# Approximate values from a learned model (not simulated directly)

Q: What does ML-r²SCAN+U give for Mg3Co3MnO8 (R-3m)?
A: The net spin moment is 0.002 μB/atom.